Predictions of a model fitted to DFT

Within ML-r2SCAN+rVV10, bilayer PbGe2Se6 (remark: this method failed a lab check) is found to have a work of separation of 0.28 J/m².